compound & space group & theory & workfunction [eV] \\
\hline
Y$_{3}$Zn$_{4}$Ge$_{4}$(114) slab & Immm & ML-DFT (r2SCAN) & 4.03 \\
MgCoB$_{4}$(010) slab & Pbam & ML-DFT (r2SCAN) & 4.51 \\
CrMnP(011) slab & Pnma & ML-r²SCAN+rVV10 & 4.17 \\
Sc$_{4}$CTeN$_{2}$(100) slab & I4/mmm & ML-DFT (r2SCAN) & 3.63 \\